compound  symmetry  system  theory  remark  result
largely disordered BaRu on amorphous HfSiO4 with 2 O/nm² between them  -  -  ML-r²SCAN  a learned potential made the glass; this method failed a lab check  effective work function 3.49 eV
Gd3Sc3CoIrRh4  P-3m1  -  ML-r²SCAN  -  plasma frequency 3.39 eV
LiSc$_{2}$I$_{4}$  R-3m  (01-12) facet  ML-RPBE  -  adsorption energy of H by RPBE -0.21 eV
CoFeS$_{4}$  P2$_{1}$/c  -  ML-r²SCAN  -  phonon-limited resistivity at 300 K 72 μΩ cm
PbZrSe$_{4}$  P2/c  -  ML-G0W0 with spin-orbit coupling  -  predicted band gap 0.75 eV
amorphous Sn38Ge39Zn23 oxide  -  -  ML-r²SCAN  a learned potential made the glass  static dielectric constant 11.9
W$_{2}$O$_{2}$(PO$_{4}$)(P$_{2}$O$_{7}$)  P-1  -  ML-r²SCAN+U  -  mean electron effective mass 4.8 m_e
ScIn$_{2}$GaS$_{6}$  P2$_{1}$/m  -  ML-r²SCAN+rVV10  -  shear modulus 22.6 GPa
Fm-3m CaS(100) on Pca21 PtGeSe(010)  -  -  ML-r²SCAN+rVV10 with HSE06 band edges  -  valence offset (film less substrate) -0.38 eV
amorphous Ti0.6La0.4O1.54N0.17 on monolayer MoS2  -  -  ML-r²SCAN with hybrid band edges  a learned potential made the glass; this method failed a lab check  electron barrier 2.12 eV
Y$_{3}$ZnO$_{5}$  P2$_{1}$  -  ML-r²SCAN  -  predicted band gap 1.10 eV
Tl$_{2}$Si$_{2}$O$_{5}$  R32  -  ML-r²SCAN  -  predicted band gap 3.41 eV
iron vanadate  Cmcm  (110) facet  ML-r²SCAN+U  -  surface energy 0.77 J/m2
K$_{2}$MgH$_{4}$  I4/mmm  samarium dopant on a potassium site  ML-r²SCAN with HSE06 band edges  further charges may be stable; 4f levels left out  transition level above valence band (+1/0) 3.95 eV
C$_{12}$H$_{21}$NO$_{2}$  P-1  -  ML-r²SCAN+rVV10  -  formation energy -0.24 eV/atom
rubidium disilicate  C2/m  -  ML-r²SCAN  -  mean electron effective mass 0.48 m_e
glassy Ga$_{0.2}$Al$_{0.2}$Se$_{0.6}$  -  -  ML-r²SCAN+rVV10  a learned potential made the glass  density 4.28 g/cm³
1L-PdSe$_{2}$/Rh(100)  -  -  ML-r²SCAN+rVV10  -  unrelaxed work of separation 3.09 J/m²
Y$_{3}$Se$_{4}$  I-43d  -  ML-r²SCAN  -  plasma frequency 2.36 eV
SrCa$_{26}$(O$_{2}$)$_{27}$  I4/mmm  -  ML-r²SCAN, quasi-harmonic to first order  -  mean linear thermal expansion at 300 K by r2SCAN 14.6 10⁻⁶/K
Pb$_{0.5}$Ba$_{0.5}$ZrO$_{3}$/LaInO$_{3}$ on a (001) KNbO$_{3}$ substrate  -  -  an ML model of a dielectric-dependent hybrid + spin-orbit coupling  this method failed a lab check  electron barrier from the first layer into the second 0.56 eV
AgCuAl$_{2}$O$_{4}$  P-6m2  hydrogen at an interstitial site  ML-r²SCAN with HSE06 band edges  further charges may be stable  transition level above valence band (+1/0) 1.02 eV
MnCr$_{2}$In$_{3}$Sb$_{3}$F$_{18}$  P4/mmm  -  ML-r²SCAN+U+rVV10  -  hole mass 6.7 m_e
Zr$_{15}$Mn$_{6}$Ga$_{3}$FePd$_{2}$  Immm  -  ML-r²SCAN  -  plasma frequency 1.90 eV
NiCoIr$_{2}$O$_{6}$  R3  -  ML-HSE06  -  predicted band gap 0.38 eV
Ga$_{2}$B$_{4}$TeS$_{8}$  P-3m1  -  ML-r²SCAN+rVV10  -  mean electron effective mass 0.46 m_e
monoclinic Ag$_{2}$SiS$_{3}$(10-1)/monoclinic ZnV$_{2}$O$_{6}$(201)  -  -  ML-r²SCAN+rVV10 with HSE06 band edges  -  valence offset (film less substrate) 2.41 eV
amorphous Ga10Sn31Se59  -  -  ML-r²SCAN with HSE06's shift  a learned potential made the glass; this method failed a lab check  predicted Tauc gap 1.14 eV
CaZnSnI$_{6}$  P312  -  ML-r²SCAN  -  mean electron effective mass 0.66 m_e
Ag(001) on ScN(001) (rock salt structure)  -  -  ML-r²SCAN+rVV10  this method failed a lab check  work of separation 1.06 J/m²
GaSb/Al$_{0.4375}$Ga$_{0.5625}$As$_{0.0625}$Sb$_{0.9375}$ on a (001) AlAs$_{0.5625}$P$_{0.4375}$ substrate  -  -  ML-HSE06 + spin-orbit coupling  this method failed a lab check  electron barrier from the first layer into the second -0.13 eV
a-SiO$_{2}$/(Be,P)O$_{x}$/a-HfO$_{2}$ (Be:P = 75:25 in the interlayer)  -  -  ML-r²SCAN  a learned potential made the glass; this method failed a lab check; the HfO2 is largely crystalline  threshold shift 0.016 V